The following values are all machine-learning estimates of the named functional's results, rather than calculations or measurements. Some random noise has been added.

Method: surrogate r²SCAN; property: segregation energy (final minus initial energy as the dopant leaves the semiconductor interior for the best interface site); structure: the Li interstitial at the interface that silicon (001) forms with a-Ta0.9Nb0.1O2.5 (remark: an idealized interface; a learned potential made the glass); value: -1.52 eV.
The bulk-to-interface transfer energy (dopant energy at the best interface site minus that in the semiconductor) for the Co interstitial at an interface site in the Zr5Si3/silicon (111) stack (remark: an idealized interface), according to surrogate r²SCAN, is -2.8 eV.
For a complex of a Mn interstitial and a vanadium substitutional on Y in cubic yttrium sesquioxide, we find the surrogate HSE06 binding energy for neutral defects (positive means attraction) to be 3.0 eV.
As for an interface holding 10.4 B atoms per square nanometre between magnesium (0001) and yttrium oxyfluoride (0001) (rhombohedral oxyfluoride structure) (remark: this method failed a lab check: a work of adhesion's change between two substrates), the relaxed work of separation (cost per unit area of detaching the film, with the impurity on the more favourable face) with surrogate r²SCAN+rVV10 comes out at 0.9 J m⁻².
As for potassium on silicon (111) with substitutional Al on the Si site at the interface (remark: an idealized interface), the segregation energy (dopant energy at the best interface site minus that inside the semiconductor) with surrogate r²SCAN comes out at -0.5 eV.
For chlorine on a lattice site neighboring an interstitial vanadium atom in diamond cubic silicon (Fd-3m), surrogate HSE06 gives the association energy (neutral defects, isolated defects minus complex) as 2.0 eV.
In this work, the complex binding energy (energy released on pairing) for neutral defects for a N_{O}-Na_{Hf} pair in o-hafnium dioxide (Pca2_1, #29) at the surrogate HSE06 level is 1.40 eV.
Modelling a film of indium (101) on titanium nitride (110) (rock salt structure) with 2.6e14 B atoms per square centimetre at the interface (remark: not checked against measurements) with surrogate r²SCAN, one finds that the relaxed interfacial work of separation is 1.3 J m⁻².
If surrogate r²SCAN+rVV10 is used for an interface holding 0.12 ML of N between CuAu (101) and lanthanum aluminate (10-10) (rhombohedral perovskite structure) (remark: this method failed a lab check: a work of adhesion's change between two substrates), the resulting relaxed work of adhesion is 1.0 J m⁻².
For Pd on Ge's site next to interstitial Sc in zinc-blende SiGe (F-43m, an ordered alloy), the binding energy (positive if they attract) (between neutral defects) expected from surrogate HSE06 is 1.59 eV.
The table lists the surrogate HSE06 interstitial trapping energy for Zr at an interstitial site bound to a complex of one vacancy and four Bi on adjoining lattice sites in Si (remark: all defects neutral) as 0.90 eV.
Property: binding energy (positive if they attract) (between neutral defects); system: the complex formed by the O self-interstitial and Se on the O site in zircon (O$_{4}$SiZr); surrogate HSE06 value: 0.92 eV.
We report the surrogate r²SCAN segregation energy (negative when the best interface site is more stable than a site inside the semiconductor) for substitutional P on the Si site at the plane of contact between tin (white tin) and silicon (001) (remark: an idealized interface) as about -0.9 eV.
Note that the surrogate HSE06 total binding energy (fully separated minus clustered, neutral charge states throughout) for the SnZn2V cluster in diamond-cubic Ge (Fd-3m) is about 2.9 eV.
